All values below are estimates from a machine-learned model of what the named method would give, not calculations or measurements. Some random noise has been added.

For a system consisting of a single C interstitial at the interface of SrSi (relaxed from COD 1538529) on SiGe (110) (remark: an idealized interface), the ML-predicted DFT-r2SCAN minimum segregation energy (interface minus semiconductor interior, at the most favourable site) is -1.7 eV.
Evaluating the best-site segregation energy (interface minus semiconductor interior) for an interstitial Hf atom sitting between the Cr₃Ga film and the Si (110) surface (remark: an idealized interface) with ML-predicted DFT-r2SCAN gives -3.9 eV.
Our ML-predicted DFT-r2SCAN estimate of the interfacial segregation energy for an interstitial O atom at the Si (100) face beneath a layer of ScPd₃ (relaxed from COD 1523568) (remark: an idealized interface) is -0.63 eV.
For the RhSn₂ (relaxed from COD 1523795)/Si (100) interface with the Li interstitial (remark: an idealized interface), the ML-predicted DFT-r2SCAN dopant segregation energy (positive if the dopant prefers the semiconductor interior to every interface site) is -0.9 eV.
Note on the Zn_i defect at the buried interface of Gd₅Si₃-covered Si (111) (remark: an idealized interface): best-site segregation energy (interface minus semiconductor interior) with ML-predicted DFT-r2SCAN is about -2.3 eV.
We report the ML-predicted DFT-r2SCAN segregation energy (negative when the best interface site is more stable than a site inside the semiconductor) for PtGe on Si (100) with a single Bi atom replacing Si at the interface (remark: an idealized interface) as -0.33 eV.
Modelling one Sb atom in place of a host Ge atom at the Ge (100) face beneath a layer of a-HfO₂ (remark: an idealized interface; a learned potential made the glass) with ML-predicted DFT-r2SCAN, one finds that the dopant segregation energy (positive if the dopant prefers the semiconductor interior to every interface site) is about -0.49 eV.
Next is an interstitial Na atom at the interface of Ge (100) with an overlayer of Pt₂Ge (remark: an idealized interface), where ML-predicted DFT-r2SCAN puts the bulk-to-interface segregation energy at about -1.2 eV.
In this work, the interface segregation energy (referenced to the dopant inside the semiconductor, negative if the best interface site attracts it) for interstitial N at the Si (110) face beneath a layer of ErSi (CrB type) (remark: an idealized interface) at the ML-predicted DFT-r2SCAN level is about -3.2 eV.
For the C_i defect at the buried interface of ZrH-covered Si (110) (remark: an idealized interface), we find the ML-predicted DFT-r2SCAN interface segregation energy (referenced to the dopant inside the semiconductor, negative if the best interface site attracts it) to be -2.48 eV.
If ML-predicted DFT-r2SCAN is used for a single P atom replacing Si at the buried interface of Y₂Au (relaxed from COD 2018284)-covered SiGe (100) (remark: an idealized interface), the resulting segregation energy per dopant atom is -1.7 eV.
In the case of an interface between Hf₂Si and Ge (100) containing one C atom in an interstitial position (remark: an idealized interface), the segregation energy per atom (most stable interface position minus a position inside the semiconductor) from ML-predicted DFT-r2SCAN is -4.4 eV.
System: the O interstitial at the buried interface of a-AlO₁.₂₉N₀.₁₄-covered Si (100) (remark: an idealized interface; a learned potential made the glass); functional: ML-predicted DFT-r2SCAN; interface segregation energy (lowest-energy interface site minus semiconductor bulk site): -1.5 eV.
In this work, the segregation energy for a-Lu₀.₈Ti₀.₂O₁.₆ on Si (100) with As substituting for Si at the interface (remark: an idealized interface; a learned potential made the glass) at the ML-predicted DFT-r2SCAN level is -0.4 eV.
Question: For Sc at an interstitial site where Ni₃Ge meets Si (111) (remark: an idealized interface), what is the best-site segregation energy in ML-predicted DFT-r2SCAN? Answer: -2.2 eV.
Within ML-predicted DFT-r2SCAN, the best-site segregation energy (interface minus semiconductor interior) for one C atom in an interstitial position at the interface between NiP₃ (relaxed from COD 1526484) and Si (110) (remark: an idealized interface) comes to about -1.6 eV.
For Ga at a site normally held by Si at the Si (100) face beneath a layer of Bi (remark: an idealized interface), the ML-predicted DFT-r2SCAN interfacial segregation energy (energy at the preferred interface site, taking the semiconductor interior as zero) is -0.7 eV.
Here the interface segregation energy (referenced to the dopant inside the semiconductor, negative if the best interface site attracts it) for an interstitial Ru atom at the interface of Ge (110) with an overlayer of IrGe (remark: an idealized interface) is given by ML-predicted DFT-r2SCAN as -2.27 eV.
